formula; space group; system; functional; remark; result
amorphous La66Nb25Ti9 oxide; -; -; ML-r²SCAN; a learned potential made the glass; static dielectric constant 24.3
trisodium yttrium hexafluoride; P2_1/c, No. 14; sodium-site lutetium; ML-HSE; further charges may be stable; acceptor level (0/-) above E_v 8.26 eV
tetragonal Ba2HfS4(001) on cubic InAs(111)A; -; -; ML-r2SCAN+rVV10; this method failed a lab check; interface separation energy 0.60 J m⁻²
Co2Nb3Ge6; I4/m, No. 87; -; ML-r²SCAN; -; mean linear CTE at 300 K 10.0 10⁻⁶/K
amorphous SiO2–La2O3–MgO (87.6 mol% SiO2, 8.1 mol% La2O3, 4.3 mol% MgO); -; -; ML-HSE; a learned potential made the glass; predicted band gap including tail states 5.80 eV
CdPdBe; P4/nmm, No. 129; -; ML-r²SCAN; -; unscreened plasma frequency 6.57 eV
ZrRh; Pm-3m; Rh migration by the vacancy mechanism, path: the easiest; ML-r2SCAN on a learned potential's paths; -; E_m 0.95 eV
NaSbO3/Ba0.5Sr0.5TiO3 on LaGa0.75Sc0.25O3(001); -; -; an ML model of a dielectric-dependent hybrid+SOC; this method failed a lab check; conduction band offset (Ba0.5Sr0.5TiO3 relative to NaSbO3) 1.15 eV